| formula | space group | theory | estimated band gap [eV] |
|---|---|---|---|
| tetragonal MgGa4TeS6 | #93 | ML-DD-RSH-CAM with spin-orbit coupling | 2.46 |
| tetragonal ZrNi4Si2 | #136 | ML-HSE06 | 0.00 |
| Tl2ZnSnO6 | Ibca | ML-HSE06 | 1.23 |
| trigonal LiAlSiMoP2 | #156 | ML-HSE06 | 0.10 |
| orthorhombic Sb14Au2SO21 | #62 | ML-HSE06+D3 | 2.35 |
| tetragonal CuBe2BSe4 | #121 | ML-HSE06 | 2.93 |
| monoclinic CsY5Te8 | #12 | ML-HSE06 | 1.57 |
| Rb3Sr2PaS6 | C2/m | ML-HSE06 | 3.46 |
| monoclinic Tl2Cu2US4 | #12 | ML-DD-r2SCANH with spin-orbit coupling | 1.50 |
| tetragonal Zr2Pt2InSb | #122 | ML-G0W0 with spin-orbit coupling | 1.17 |
| cubic NaLi2As | #225 | ML-QSGW | 2.55 |
| Ca3MnB13C12 | Cm | ML-HSE06 | 0.59 |